## Ni3Sn4 contact to Si(001), with segregated W
ML-r²SCAN with HSE06 band edges results
remark: this method failed a lab check
electron Schottky barrier: 0.6 eV

## TiRu contact to c-BN(001)
ML-r²SCAN with HSE06 band edges results
remark: this method failed a lab check
electron Schottky barrier: 3.3 eV

## Ta3Au on AlGaN2(10-10)
ML-r²SCAN with HSE06 band edges results
remark: this method failed a lab check
electron Schottky barrier: 1.6 eV

## Sc contact to c-BN(110)
ML-r²SCAN with HSE06 band edges results
remark: this method failed a lab check
electron Schottky barrier: 3.5 eV

## TiNi contact to AlGaAs2(001)
ML-r²SCAN with HSE06 band edges results
remark: this method failed a lab check
electron Schottky barrier: 0.8 eV

## NbSn2 contact to Si(111), with segregated Te
ML-r²SCAN with HSE06 band edges results
remark: this method failed a lab check
electron Schottky barrier: 0.4 eV

## PtGe2 contact to AlGaN2(000-1)
ML-r²SCAN with HSE06 band edges results
remark: this method failed a lab check
electron Schottky barrier: 2.3 eV

## Ir contact to 4H-SiC(0001)
ML-r²SCAN with HSE06 band edges results
remark: this method failed a lab check
electron Schottky barrier: 2.2 eV

## ErS on Ge(001)
ML-r²SCAN with HSE06 band edges results
remark: this method failed a lab check; 4f levels left out
electron Schottky barrier: 0.6 eV

## TaRu on F-terminated diamond(001)
ML-r²SCAN with HSE06 band edges results
remark: this method failed a lab check
electron Schottky barrier: 0.8 eV

## VPt3 contact to AlSb(001)
ML-r²SCAN with HSE06 band edges results
remark: this method failed a lab check
electron Schottky barrier: 1.1 eV

## HfRh3 contact to AlGaAs2(001)
ML-r²SCAN with HSE06 band edges results
remark: this method failed a lab check
electron Schottky barrier: 0.9 eV

## InBi contact to Si(111), with segregated Ir
ML-r²SCAN with HSE06 band edges results
remark: this method failed a lab check
electron Schottky barrier: 0.7 eV

## V contact to Ge(111)
ML-r²SCAN with HSE06 band edges results
remark: this method failed a lab check
electron Schottky barrier: 0.6 eV

## Nb3Sb contact to diamond(110)
ML-r²SCAN with HSE06 band edges results
remark: this method failed a lab check
electron Schottky barrier: 4.4 eV

## BaSi6 contact to SiGe(110)
ML-r²SCAN with HSE06 band edges results
remark: this method failed a lab check
electron Schottky barrier: 0.8 eV

## PtSn2 contact to H-terminated diamond(111)
ML-r²SCAN with HSE06 band edges results
remark: this method failed a lab check
electron Schottky barrier: 4.8 eV

## NiGe contact to α-Ga2O3(0001)
ML-r²SCAN with HSE06 band edges results
remark: this method failed a lab check
electron Schottky barrier: 1.3 eV

## Zr3Ir on ZnTe(110)
ML-r²SCAN with HSE06 band edges results
remark: this method failed a lab check
electron Schottky barrier: 0.8 eV

## Ti5Si3 contact to GaN(000-1)
ML-r²SCAN with HSE06 band edges results
remark: this method failed a lab check
electron Schottky barrier: 0.8 eV

## NbCr2 on InAs(001)
ML-r²SCAN with HSE06 band edges results
remark: this method failed a lab check
electron Schottky barrier: -0.3 eV

## Y3Au2 contact to GaAs(110)
ML-r²SCAN with HSE06 band edges results
remark: this method failed a lab check
electron Schottky barrier: 0.5 eV

## Eu on Ge(001)
ML-r²SCAN with HSE06 band edges results
remark: this method failed a lab check
electron Schottky barrier: 0.3 eV

## VP4 on GaN(0001)
ML-r²SCAN with HSE06 band edges results
remark: this method failed a lab check
electron Schottky barrier: 0.6 eV